{"compound": "RbAcSe2", "space_group": "R-3m", "method": "ML-DD-r2SCANH with spin-orbit coupling", "estimated band gap [eV]": 3.89}
{"compound": "HgSnAg2 intermetallic", "space_group": "P4/mmm, #123", "method": "ML-DFT-HSE06", "estimated band gap [eV]": 0.00}
{"compound": "Ca3NaSiTe2S", "space_group": "P-1, #2", "method": "ML-DFT-HSE06", "estimated band gap [eV]": 1.88}
{"compound": "InCaLiCs2H8", "space_group": "P4/mmm, #123", "method": "ML-G0W0 with spin-orbit coupling", "estimated band gap [eV]": 3.89}
{"compound": "CuNi2TmTe4 (copper nickel thulium telluride)", "space_group": "P2221, #17", "method": "ML-DFT-HSE06", "remark": "4f levels left out", "estimated band gap [eV]": 0.11}
{"compound": "ZnAlSbTe", "space_group": "Pmc21", "method": "ML-GW (G₀W₀@r2SCAN)", "estimated band gap [eV]": 2.23}
{"compound": "NbVS4 (niobium vanadium sulfide)", "space_group": "P3221, #154", "method": "ML-DFT-HSE06", "estimated band gap [eV]": 0.36}
{"compound": "Ca5(BiO4)3(OH)", "space_group": "P63", "method": "ML-DFT-HSE06", "estimated band gap [eV]": 2.95}